Surrogate-model predictions

Crystal & Theory & Remark & Interfacial work of separation [J/m^2] \\
\hline
NbTe2(20-1)/Rb2S3(110) & ML-estimated r2SCAN+rVV10 & this method failed a lab check: work of separation & 0.3 \\
Ce(001) on Si3N4(0001) (β-silicon nitride structure) & ML-estimated r2SCAN+rVV10 & this method failed its lab check & 2.84 \\
LaS(100)/WN(0001) & ML-estimated r2SCAN+rVV10 & - & 3.99 \\
AlSb(111)B/CsO(010) & ML-estimated r2SCAN+rVV10 & - & 1.02 \\
AlAs(100)/MgAl2O4(100) & ML-estimated r2SCAN+rVV10 & - & 2.96 \\
P-6m2 WC(11-20) on R-3m TlSbTe2(0001) & ML-estimated r2SCAN+rVV10 & this method failed a lab check: work of separation & 0.99 \\
YScO3(110)/WS2(0001) & ML-estimated r2SCAN+rVV10 & - & 0.34 \\
Fm-3m Au(111) on Pnma ZrGe(010) & ML-estimated r2SCAN+rVV10 & - & 2.64 \\
Ba(110) coating on B-ended MgB2(10−14) & ML-estimated r2SCAN+rVV10 & this method has passed no lab check, and failed one on pairs that react & 1.59 \\
SrPd2(111)/Mo(100) & ML-estimated r2SCAN+rVV10 & - & 2.59 \\
ScAl3(100)/Cu(111) & ML-estimated r2SCAN+rVV10 & - & 3.12 \\
Ir(111) coating on MgF2(100) & ML-estimated r2SCAN+rVV10 & this method failed a lab check: a work of adhesion's change between two substrates & 0.44 \\